Estimates for ideal, clean interfaces

At the ML-predicted r²SCAN+rVV10 level, Be (0001) bonded to TaSi2 (0001) (remark: this method has passed no lab check, and failed one on pairs that react) shows a W_sep of 3.08 J/m^2.
At the ML-predicted r²SCAN+rVV10 level, trigonal TiTe2 (0001) covered by tetragonal CoSn2 (101) shows a W_sep of 0.56 J/m^2.
At the ML-predicted r²SCAN+rVV10 level, Ca(001) on Ca-ended CaZrO3(010) (orthorhombic perovskite structure) (remark: this method failed a lab check: a work of adhesion's change between two substrates) shows a W_sep of 0.86 J/m^2.
At the ML-predicted r²SCAN+rVV10 level, orthorhombic PbBr2 (001) covered by monoclinic VS4 (11-1) shows a W_sep of 0.27 J/m^2.
According to ML-predicted r²SCAN+rVV10, cubic ScNiBi (110) covered by orthorhombic ZrSi (111) (remark: this method failed a lab check: work of separation) has a W_sep of 2.13 J/m^2.
According to ML-predicted r²SCAN+rVV10, trigonal SrGeTeO6 (11-22) covered by orthorhombic Co2Si (101) (remark: this method failed a lab check: work of separation) has a W_sep of 1.94 J/m^2.
According to ML-predicted r²SCAN+rVV10, fcc Pt (110) covered by cubic V3Si (110) has a W_sep of 6.98 J/m^2.
At the ML-predicted r²SCAN+rVV10 level, Cu (001) bonded to PbF2 (111) (remark: this method failed a lab check: a work of adhesion's change between two substrates) shows a W_sep of 0.73 J/m^2.